Q: What does ML-HSE06 give for SrMoSe2O8 (No. 12)?
A: The estimated band gap is 2.60 eV.

Q: What does an ML model of a dielectric-dependent hybrid+SOC give for AgNbO3/PbZr0.25Sn0.75O3 on Ba0.5Sr0.5TiO3(001) (remark: this method failed a lab check)?
A: The hole barrier from the first layer into the second is 0.22 eV.